Approximate values from a learned model (not simulated directly).

## P4/nmm SnO(001) on P63/mmc Li3P(0001)
ML-r²SCAN+rVV10 results
remark: this method failed a lab check
work of separation per unit area: 0.36 J m-2

## orthorhombic Ca₂Si(100)/C15 MgCu₂(111)
ML-r²SCAN+rVV10 results
remark: this method failed a lab check
work of separation per unit area: 1.88 J m-2